Compound; Symmetry; System; Functional; Remark; Result
CaMg2Cu2; P3; (0001) surface; an ML model of the study of adsorption in HSE06+D4 (starting from r2SCAN's structures); -; fluorine adsorption energy E_ads at the HSE06-D4 level -2.68 eV
tetragonal Ba8Sb5F; I-4; -; ML-r2SCAN+rVV10; -; electron effective mass m* 0.58 m_0
triclinic Ga7InSc8O24; P-1; (010) surface plane; an ML model of the study of adsorption in HSE06 (starting from r2SCAN's structures); -; hybrid-DFT (HSE06) adsorption energy for *H 0.11 eV
LiRh(ZrO3)2; R-3; -; ML-DFT-r2SCAN; -; m_h 4.7 m_0
pyroxene NiCaGe2O6; -; -; ML-r2SCAN+U, with HSE06's ε∞; -; ε_s 9.2
hexagonal SnSr3Cs2O5; P63mc; -; ML-DFT-HSE06; -; high-frequency dielectric constant 3.67
Ir2S3; Pbcn; interstitial H; ML-r2SCAN with HSE06 band edges; further charges may be stable; charge-state transition level (+/0) referenced to the VBM 1.40 eV
cubic RhPt6Mn; Fd-3m; Rh/Pt site exchange, charge: 0; ML-DFT-r2SCAN; -; energy cost of swapping two nearby atoms 0.09 eV
melt-quenched amorphous (SiO2)0.845(MgO)0.124(Y2O3)0.031; -; -; an ML model of a learned potential; -; volumetric mass density 2.42 g/cm3
a-SiO2/(Ag,Ti)O_x/a-HfO2 (Ag:Ti = 50:50 in the interlayer); -; -; ML-DFT-r2SCAN; "a learned potential made the glass; this method failed a lab check; the HfO2 is largely crystalline"; ΔV_T -0.639 V
orthorhombic GaInCdZn5Se6S3; Imm2; -; ML-DFT-r2SCAN; -; high-frequency dielectric constant 6.34
LiHg2AlS4; I-42m; Al on Hg's site; ML-r2SCAN with HSE06 band edges; further charges may be stable; charge-state transition level (+/0) referenced to the VBM 2.19 eV